Estimates for ideal, clean interfaces

When the TiIr3(100)/Cs2S(100) interface is calculated with surrogate r²SCAN+rVV10 (remark: this method failed a lab check: work of separation), the ideal work of separation is 0.67 J/m2. When P4/mmm CuAu(101) on Pmmn Cu3Sn(100) is calculated with surrogate r²SCAN+rVV10, the ideal work of separation is 2.33 J/m2. When the AlN(0001)B/rhombohedral Al2O3(0001) interface is calculated with surrogate r²SCAN+rVV10, the ideal work of separation is 2.47 J/m2. When R-3m Bi4Se3(0001) on I-42d SiO2(110) is calculated with surrogate r²SCAN+rVV10 (remark: this method failed a lab check: work of separation), the ideal work of separation is 0.68 J/m2. When the Ta2C(0001)/α-W(100) interface is calculated with surrogate r²SCAN+rVV10, the ideal work of separation is 5.7 J/m2. We ran surrogate r²SCAN+rVV10 on the BaSb2O6(11-20)/K2PtS2(011) interface and found that its ideal work of separation is 0.66 J/m2. When the La(001)/B-terminated Mo2B(001) interface is calculated with surrogate r²SCAN+rVV10 (remark: this method has passed no lab check, and failed one on pairs that react), the ideal work of separation is 2.94 J/m2. When P63/mmc C(0001) on P-3m1 PtSe2(0001) is calculated with surrogate r²SCAN+rVV10, the ideal work of separation is 0.34 J/m2. We ran surrogate r²SCAN+rVV10 on the ScPt3(111)/YCo5(0001) interface and found that its ideal work of separation is 4.01 J/m2. We ran surrogate r²SCAN+rVV10 on Fm-3m ScSb(100) on F-43m ScPtSb(100) (remark: this method failed a lab check: work of separation) and found that its ideal work of separation is 1.39 J/m2. We ran surrogate r²SCAN+rVV10 on the TaSb2(001)/Ta2C(0001) interface and found that its ideal work of separation is 4.26 J/m2. We ran surrogate r²SCAN+rVV10 on the Nb3B2(100)/KLaTe2(01-12) interface (remark: this method failed a lab check: work of separation) and found that its ideal work of separation is 1.22 J/m2. When the LaPt2(110)/ZnSe(110) interface is calculated with surrogate r²SCAN+rVV10 (remark: this method failed a lab check: work of separation), the ideal work of separation is 1.47 J/m2. When P-6m2 ZrTe(10-11) on P-31c Ti3O(10-10) is calculated with surrogate r²SCAN+rVV10, the ideal work of separation is 2.67 J/m2. When the hexagonal CdSe(10-10)/BaMg2Sb2(0001) interface is calculated with surrogate r²SCAN+rVV10, the ideal work of separation is 0.69 J/m2. We ran surrogate r²SCAN+rVV10 on the PtSn2(110)/Mo(100) interface and found that its ideal work of separation is 3.13 J/m2. We ran surrogate r²SCAN+rVV10 on P63/mmc Hf3Al3C5(0001) on P-3m1 CaI2(0001) (remark: this method failed a lab check: work of separation) and found that its ideal work of separation is 0.29 J/m2. When R-3m Ba2PCl(10-14) on P-4m2 AlInAs2(100) [zincblende (110)] is calculated with surrogate r²SCAN+rVV10, the ideal work of separation is 0.79 J/m2. We ran surrogate r²SCAN+rVV10 on the Cu2GeS3(010)/CaF2(110) interface and found that its ideal work of separation is 0.77 J/m2. When the In(001)/LaZn5(0001) interface is calculated with surrogate r²SCAN+rVV10, the ideal work of separation is 1.79 J/m2. When the Cu(110)/Zn2PN3(100) interface is calculated with surrogate r²SCAN+rVV10 (remark: this method failed a lab check: work of separation), the ideal work of separation is 1.69 J/m2. When the ZrTe2(0001)/Ti6Ge5(010) interface is calculated with surrogate r²SCAN+rVV10, the ideal work of separation is 0.8 J/m2. When the WSi2(110)/Sr2Nb2O7(010) interface is calculated with surrogate r²SCAN+rVV10 (remark: this method failed a lab check: work of separation), the ideal work of separation is 1.06 J/m2. We ran surrogate r²SCAN+rVV10 on the Ni2Si(101)/Cr2AlC(0001) interface and found that its ideal work of separation is 4.76 J/m2.